Surrogate-model predictions

| Formula | Theory | Work per unit area to separate the interface into two free surfaces [J/m^2] |
|---|---|---|
| PbCl2 (100) [Pnma] deposited on NaF (100) [Fm-3m] | surrogate r2SCAN+rVV10 | 0.16 |
| Ti6Ge5 (010) [Ibam] deposited on Hf5Te4 (100) [I4/m] | surrogate r2SCAN+rVV10 | 0.99 |